These calculated values have been blurred a little, so none is exact

We ran approximate HSE06 on In on Hf's site next to Zr on Hf's site in monoclinic HfO2 (space group P21/c) and found that its E_b (neutral pair from neutral constituents, positive if bound) is 0.04 eV. When a defect pair of an In monovacancy and a Li atom occupying a Zn lattice site (V_In–Li_Zn) in InGaZnO4 (space group P2/m) (ordered alloy phase) is calculated with approximate HSE06 (remark: Li_Zn–v_In(+1) can rearrange into a lower defect; the host may rearrange around Li_Zn–v_In(+1); a lower state of Li_Zn–v_In(+1) may be missing; Li_Zn–v_In can rearrange into a lower defect; the host may rearrange around v_In(0)), the E_b (E_F at the VBM, positive if bound) is 0.94 eV. When a defect pair of an Y atom occupying a Hf lattice site and a Sc atom occupying a Hf lattice site (Y_Hf–Sc_Hf) in HfZrO4 (space group Pc) (ordered alloy phase) is calculated with approximate HSE06, the E_b (E_F at the CBM, positive if bound) is -0.17 eV. When a defect pair of H at an interstitial site and an O monovacancy (H_i–V_O) in monoclinic Ga2O3 is calculated with approximate HSE06 (remark: the atom fills the vacancy), the E_b (neutral pair from neutral constituents, positive if bound) is 0.09 eV. When a defect pair of O at an interstitial site and F at an interstitial site (O_i–F_i) in Ge-I is calculated with approximate HSE06, the E_b ((F_i-O_i)^+ formed from F_i^+ + O_i^0, positive if bound) is 0.62 eV. We ran approximate HSE06 on a defect pair of a Zr atom occupying a Si lattice site and a Sn atom occupying a Si lattice site (Zr_Si–Sn_Si) in α-quartz SiO2 (remark: the host may rearrange around Sn_Si–Zr_Si(-1)) and found that its E_b (E_F at the CBM, positive if bound) is -0.33 eV. We ran approximate HSE06 on a defect pair of a Mn atom occupying a Ga lattice site and a Li atom occupying a Ga lattice site (Mn_Ga–Li_Ga) in wurtzite GaN and found that its E_b (E_F at the CBM, positive if bound) is -1.09 eV. When a defect pair of a P atom occupying a Si lattice site and a N atom occupying an O lattice site (P_Si–N_O) in zircon (ZrSiO4) is calculated with approximate HSE06 (remark: the host may rearrange around N_O–P_Si(+3)), the E_b ((N_O-P_Si)^3+ formed from N_O^2+ + P_Si^+, positive if bound) is -0.44 eV. When N on C's site next to interstitial N in 4H-SiC (space group P63mc) is calculated with approximate HSE06 (remark: N_i can rearrange into a lower defect), the E_b (neutral pair from neutral constituents, positive if bound) is 2.73 eV. When a defect pair of a native N interstitial and a Sc atom occupying an Al lattice site (N_i–Sc_Al) in wurtzite AlN (space group P6_3mc) is calculated with approximate HSE06, the E_b ((Sc_Al-N_i)^- formed from Sc_Al^0 + N_i^-, positive if bound) is 0.38 eV. We ran approximate HSE06 on a defect pair of H at an interstitial site and a Nb atom occupying a Zr lattice site (H_i–Nb_Zr) in monoclinic ZrO2 and found that its E_b ((Nb_Zr-H_i)^2- formed from Nb_Zr^- + H_i^-, positive if bound) is 0.05 eV. When Mg on In's site next to O on P's site in zinc-blende InP (space group F-43m) is calculated with approximate HSE06, the E_b (E_F at midgap, positive if bound) is 1.01 eV.